SrCu4Au8 in I4/mmm
functional: ML-DFT-r2SCAN
lowest plasma frequency: 4.89 eV

rhombohedral Bi₂Te₂S in R3m, No. 160
functional: ML-r2SCAN+rVV10 and r2SCAN
hole Frohlich coupling: 0.66

tetragonal AuPd₃Hf₂ in P4mm, No. 99
functional: ML-DFT-r2SCAN
resistivity times mean free path along worst axis: 24.6 ×10⁻¹⁶ Ω m²

orthorhombic Al₄Y in Cmcm, No. 63
functional: ML-DFT-r2SCAN
lowest plasmon: 14.8 eV